Output of a DFT surrogate (not first-principles results)

Q: What does ML-r²SCAN give for GaGe₃(114) in I4̄2d, #122?
A: The work function is 4.7 eV.

Task: estimate the ML-r²SCAN result for the ScCu–O-terminated diamond (111) interface.
Answer: interface energy -6.9 J/m²

Q: What does ML-r²SCAN+U and HSE06 give for GeVO₄ in P2/c, #13?
A: The electronic permittivity is 5.4.

Q: What does ML-r²SCAN+rVV10 with HSE06 band edges give for Cu (100) deposited on AlSb (110) (remark: this method failed a lab check)?
A: The electron barrier is 0.9 eV.

Task: estimate the ML-r²SCAN result for La3Sn7 on CdTe(001).
Answer: interface energy -0.4 J/m²

Task: estimate the ML-PBEsol+U result for PdCaSr₃O₆ in P2₁, #4.
Answer: static dielectric constant 14

Q: What does ML-RPBE give for SnCr₃(211) in Pm3̄n, #223?
A: The adsorption energy of OH by RPBE is -1.1 eV.

Q: What does ML-r²SCAN give for PdNb₉As₇ in P6̄2m, #189?
A: The predicted band gap is 0.0 eV.

Q: What does ML-r²SCAN give for the Cr₃Nb–a-Al₂O₃ interface, interfacial oxygen 2 nm⁻² (remark: a learned potential made the glass; this method failed a lab check)?
A: The effective work function is 4.1 eV.

Task: estimate the ML model of a dielectric-dependent hybrid+SOC result for β-Al1.5In0.25Ga0.25O3/β-Al0.75Ga1.25O3 on β-Al1.25In0.25Ga0.5O3(−201) (remark: this method failed a lab check).
Answer: hole barrier from the first layer into the second 0.0 eV

Task: estimate the ML-r²SCAN result for ZrCo₄Fe₃(101) in P4/mmm, #123.
Answer: adsorption energy of H2O by r2SCAN -0.8 eV

Q: What does ML-GGA-PBEsol give for ErPdGe3 in Pm-3n?
A: The formation energy is -0.5 eV per atom.

Q: What does ML-HSE06+SOC give for the junction between In₀.₉₃₇₅Al₀.₀₆₂₅As₀.₅P₀.₅ and InₓGa₁₋ₓAs (x = 0.5), pseudomorphic on GaAs(001) (remark: this method failed a lab check)?
A: The electron barrier from the first layer into the second is -0.1 eV.

Q: What does ML-r²SCAN give for Hg₂Cd₂K₂TeO₈ in P1̄, #2 (temperature: 300)?
A: The mean lattice thermal conductivity with one isotope of each element at 300 K by the Boltzmann equation in r2SCAN is 2.0 W/(m K).

Q: What does ML-r²SCAN+rVV10 give for Nb₂₂.₆Zr₁₀.₂O₄₇.₇N₁₉.₅ glass (remark: a learned potential made the glass)?
A: The density is 5.2 g/cm³.

Task: estimate the ML-r²SCAN+rVV10 result for (Zr₀.₈Si₀.₂)O₂ glass (remark: a learned potential made the glass).
Answer: density 4.9 g/cm³

Q: What does ML-r²SCAN give for Bi₄Cs₂Se₇(100) in P2₁/m, #11?
A: The ionization potential is 4.5 eV.

Task: estimate the ML-r²SCAN result for the Cr–4H-SiC (0001) interface.
Answer: interface energy 2.3 J/m²

Q: What does ML-r²SCAN give for the (111) surface of Co13Si2 in P4/mmm?
A: The work function is 4.5 eV.

Q: What does ML-r²SCAN+rVV10 give for the IrOCl homobilayer (remark: this method failed a lab check)?
A: The work of separation is 0.29 J/m².

Task: estimate the ML-r²SCAN+rVV10 result for Bi₂InK₃ in Ibam, #72.
Answer: mean electron effective mass 0.11 electron masses

Task: estimate the ML-r²SCAN+rVV10 result for a film of Cu₃Al (001) on CdCN₂ (011̄2) (remark: this method failed a lab check).
Answer: work of separation 1.0 J/m²

Q: What does ML-r²SCAN+rVV10 give for amorphous Ga15Se41S44 (remark: a learned potential made the glass)?
A: The formation energy is -0.2 eV/atom.

Q: What does ML-r²SCAN+rVV10 with HSE06 band edges give for GeSe (001) with a TaON (100) overlayer?
A: The valence offset (film less substrate) is -2.4 eV.